Surrogate-model predictions for possibly hypothetical materials (not simulated directly).

* Sr2ScInS5 [Cmc21]: ML-r2SCAN+rVV10 and r2SCAN summed IR intensity ΣI_IR 4107 km/mol
* MgSnAs2P3N5 [I-42d]: ML-DFT-r2SCAN ΘD from the first moment of the phonon DOS 890 K